Estimates, from a fitted model

For each compound: ML-estimated band-gap energy [eV]; ML-estimated ε_∞; ML-estimated Debye temperature [K]; ML-estimated melting point [K]
HgGaAsS = 0.96 9.9 234 1115
Cs2Te2WO8 = 3.66 3.67 204 1039
CuI0.96Br0.04 = 2.98 4.91 167 869
Tl6TeI4 = 1.77 7.9 97.4 727
Lu2SrS4 = 2.97 5.5 277 1998
ZnNaPS4 = 3.39 4.38 258 917
Lu0.2O4Tb0.8V = 3.56 3.97 415 2016
MnTl6In3Ag3Cl20 = 2.85 3.86 149 644
InSe8V4 = 0.18 13.7 264 1390
Be2Zn2Si3Se4S6 = 3.51 5.5 337 1287
Sb2CoMnO6 = 2.01 4.37 412 1378
AgGa0.53In0.47Te2 = 1.13 8.8 170 1009
Ca3Mg2(FO2)2 = 6.86 2.88 623 1923
Cs0.94Li0.06SmO2 = 4.40 3.76 273 1899
TiCo0.85Ni0.15O3 = 2.22 5.1 569 1758
NdB(SbTe4)2 = 0.43 13.9 156 931